## Ag6 Sn23 in #225
ML-DFT (r2SCAN) results
incompressibility: 53 GPa